Formula & Space group & System & Theory & Remark & Result \\
\hline
GaAs0.5625Sb0.4375/MgSe on AlP(001) & - & - & ML-HSE06+SOC & this method failed a lab check & hole barrier from GaAs$_{0.5625}$Sb$_{0.4375}$ into MgSe 2.3 eV \\
C$_2$Re$_2$Ta (0001) & P6$_3$/mmc & - & ML-r2SCAN meta-GGA & - & surface formation energy 3.4 J/m² \\
LiMgAlF6 & P-31c & (10-12) surface & ML-r2SCAN meta-GGA & - & surface formation energy 0.8 J/m² \\
HoLiTe$_2$ & R-3m & temperature: 300 & ML-r2SCAN+rVV10 & - & isotropic average of the lattice thermal conductivity tensor at 300 K without isotopic disorder (phonon Boltzmann equation, r2SCAN meta-GGA) 1.9 W m⁻¹ K⁻¹ \\
Ge$_5$SY$_8$ & I-4 & - & ML-r2SCAN meta-GGA & - & formation energy per atom -1.1 eV/atom \\
C$_{13}$CrMn$_4$Ta$_{12}$ (210) & P4mm & - & ML-r2SCAN meta-GGA & - & workfunction 3.9 eV \\
Ni$_2$Ti$_3$Zn$_3$ & P-62m & - & ML-r2SCAN meta-GGA & - & predicted E$_g$ 0.0 eV \\
Co$_5$Zr$_8$ (021) & C2/m & - & ML-r2SCAN meta-GGA & - & surface formation energy 1.9 J/m² \\